Machine-learning estimates for possibly hypothetical materials (not simulated directly).

With ML-HSE06, we obtain for La2Rh3AgSb4 [P-4m2] a predicted band gap of 0.00 eV.